# Learned estimates of DFT results for known or invented materials (not calculations)

Cd (0001) on SiO₂ (110) (rutile type) by ML-r2SCAN+rVV10 with HSE06 band edges => n-type barrier height 2.51 eV